Properties predicted by machine learning for known or invented materials.

* triclinic Tl2As3O10 (P-1): ML-r²SCAN+U C66 25 GPa
* orthorhombic YInZn (Cmcm): ML-r2SCAN C66 48 GPa
* orthorhombic CoGaO3 (Pnma): ML-r2SCAN C66 131 GPa
* monoclinic Sn3Se(IO4)4 (C2/c): ML-r²SCAN+U C66 24 GPa
* orthorhombic NbMnS (Pnma): ML-r2SCAN C66 108 GPa
* ZnRhO5 (Cm): ML-r2SCAN C66 22 GPa
* CuAu2GeSe4 (I-4): ML-r²SCAN+rVV10 C66 25 GPa
* monoclinic Tl4Ni7(PO4)6 (Cm): ML-r²SCAN+U C66 44 GPa
* orthorhombic Bi2SeTe2 (Immm): ML-r²SCAN+rVV10 C66 19 GPa
* monoclinic Ba4LiGaN4 (C2/c): ML-r2SCAN C66 20 GPa
* orthorhombic CeRhAuSi (Cmcm): ML-r2SCAN C66 40 GPa
* TlNpO3 (P4/mbm): ML-r2SCAN C66 46 GPa